Machine-learning estimates, not calculations

{"compound": "P4/mmm TiAlN₂(001) [rock salt (100)] with an I4/m Ta₄N₅(001) overlayer", "method": "estimated r2SCAN+rVV10", "work of interfacial separation [J/m2]": 2.47}
{"compound": "P6/mmm TaB₂(10-11) with a P6₃/mmc Ru(10-10) overlayer", "method": "estimated r2SCAN+rVV10", "work of interfacial separation [J/m2]": 4.81}
{"compound": "P6₃/mmc Sm(0001) with a Pm-3m MgAu(111) overlayer", "method": "estimated r2SCAN+rVV10", "work of interfacial separation [J/m2]": 2.41}
{"compound": "Fm-3m Ir(111) on Fm-3m LaBi(100)", "method": "estimated r2SCAN+rVV10", "work of interfacial separation [J/m2]": 2.64}
{"compound": "Pnma Pt₃Ge₂(101) with an I4/mmm Gd₂BiO₂(101) overlayer", "method": "estimated r2SCAN+rVV10", "work of interfacial separation [J/m2]": 1.51}
{"compound": "Ti(0001)/Sn-terminated 211 MAX-structured Zr₂SnC(0001) stack", "method": "estimated r2SCAN+rVV10", "remark": "this method has passed no lab check, and failed one on pairs that react", "work of separation (WoS) [J/m2]": 3.66}
{"compound": "Fm-3m ErAs(100) with a Pm-3m TiIr₃(100) overlayer", "method": "estimated r2SCAN+rVV10", "work of interfacial separation [J/m2]": 3.13}
{"compound": "I4/mmm ZrAl₃(101) with an I4/mmm Pt₂Si(100) overlayer", "method": "estimated r2SCAN+rVV10", "work of interfacial separation [J/m2]": 3.45}
{"compound": "P-3m1 MgBr₂(0001) with a P4/nmm TmOI(001) overlayer", "method": "estimated r2SCAN+rVV10", "work of interfacial separation [J/m2]": 0.18}
{"compound": "P4₂/mnm GeO₂(110) with a Fm-3m KCl(110) overlayer", "method": "estimated r2SCAN+rVV10", "work of interfacial separation [J/m2]": 0.71}
{"compound": "P-4m2 Si3Ge(110) [diamond structure (100)] on Amm2 BaTiO3(010)", "method": "estimated r2SCAN+rVV10", "work of interfacial separation [J/m2]": 1.34}
{"compound": "P6₃/mmc Tm(10-10) with a Pnma Co₂Si(100) overlayer", "method": "estimated r2SCAN+rVV10", "work of interfacial separation [J/m2]": 4.23}
{"compound": "Cu₃Au(111)/molybdenum disilicide-structured WSi₂(110) stack", "method": "estimated r2SCAN+rVV10", "remark": "this method has passed no lab check, and failed one on pairs that react", "work of separation (WoS) [J/m2]": 3.16}
{"compound": "RuAl(110)/ZrO₂(−111) (baddeleyite type) stack", "method": "estimated r2SCAN+rVV10", "remark": "this method failed a lab check: a work of adhesion's change between two substrates", "work of separation (WoS) [J/m2]": 1.53}
{"compound": "Ga(010)/cubic perovskite-structured SrMoO₃(110) stack", "method": "estimated r2SCAN+rVV10", "remark": "this method has passed no lab check, and failed one on pairs that react", "work of separation (WoS) [J/m2]": 1.41}
{"compound": "P2₁/m HfSe₃(001) with a P-6m2 TaN(10-10) overlayer", "method": "estimated r2SCAN+rVV10", "remark": "this method failed a lab check: work of separation", "work of interfacial separation [J/m2]": 0.33}